Estimates, from a fitted model

ML-estimated ion-clamped dielectric constant:
Al0.64In0.13Ga0.23N0.9O0.1: 4.40
I2O6Sn: 4.04
Al0.64In0.13Ga0.207B0.023N: 4.56
GeCl2: 4.44
LiBrO3: 3.01
LiCoW2O8: 4.91
CsCo2Ag3Te5: 10.0
P2_1/c As2Se3O12: 3.37
Co2O3: 8.2
Ge2Sb2SeO4: 7.1
KNbGeO5: 3.62
NdTeBr: 6.5
Ba3ClHo2IO5: 3.78
Nb6Fe5B2O23: 4.85
P6_3mc Zn0.1Cd0.9Se: 6.1
ordered ZnSn0.5Ge0.5As2: 12.3
SCl4: 3.73
Ba2TcBr8: 3.88
CsRe2Cl9: 3.80
V4SiS8: 11.3
TbLi0.08Fe0.92O3: 5.2
Cr2Sn2Te4S: 17.8
MgSnMnSe4: 6.9
Sr3Ba8TiO13: 3.82